Estimates, from a fitted model

For each compound: ML-estimated band gap [eV]; ML-estimated high-frequency dielectric constant; ML-estimated θ_D [K]; ML-estimated atomic volume [Å³ per atom]
Al0.9996B0.0204In1.96Ga1.02P4, 2.19 9 370 22.6
Mg2RbBO3F2, 7.66 2.1 426 13.91
Ho2P2O7F2, 7.81 2.8 431 12.66
GeTeSe4, 1.34 12 180 27.0
VAsO4, 1.83 4.0 436 12.05
LiFeTe2, 0.34 11 186 24.1
WO2.5F0.5 (Pm-3m), 3.44 4.8 337 13.49
ZrS1.9Se0.1, 1.70 7.9 274 22.7